Properties predicted by machine learning for materials that may not exist (not simulated directly):

ML-r2SCAN+rVV10 with HSE06 band edges run on orthorhombic SrHfO3(001)/tetragonal ZnGeP2(100) heterostructure finished: Ec(SrHfO3) - Ec(ZnGeP2) = 0.70 eV
ML-r2SCAN+rVV10 run on cubic PbTe(100) covered by monoclinic Gd3BiO3(100) finished: potential step due to the interface dipole = -0.70 eV